Estimated by a model fitted to DFT

Im-3m V(110) on P63/mmc InGaO3(10-12) was studied in surrogate r2SCAN+rVV10 (remark: this method failed a lab check: work of separation), where its interface separation energy equals 4.3 J m-2.